Estimates, from a fitted model

Columns: ML-estimated ΔH_f [eV/atom]; ML-estimated thermal conductivity λ [W/(m K)]
Zr3Si: -0.63 6.6
ordered Cs₀.₅Rb₀.₅Sn₃BF₁₀: -2.6 0.67
ScNi₁₃: -0.15 56
AgSe₂: -0.08 5.9
samarium orthoantimonate (SmSbO₄): -2.7 5.2
BeSeO4: -1.5 10.7
Pt₂In₃: -0.56 55
SrCuS₂: -1.3 1.55
GaF₅: -1.9 2.82
silver(II) chloride (AgCl₂): -0.47 0.78
Y₂B₅: -0.67 34.6
Ga₂Mn: -0.19 11.8
KMn2Rh4: -0.15 13.1
Ca5S3: -1.8 8.3
PbCrAlO4: -2.4 2.39
CuRh: 0.03 59
Mo₃Ag₂O₁₀: -1.6 1.55
H₂₃C₆: -0.15 6.8
ordered Cs₂AgBr₀.₅I₃.₅: -1.3 0.284
Na₅Te₃ [I4/mcm]: -1.0 1.27
Zn₀.₅₁Co₀.₄₉S: -0.74 5.5
CeSCl: -2.6 1.44
SbSeCl: -0.56 1.10
NbAl₀.₉₈Cu₁.₀₂: -0.32 18.4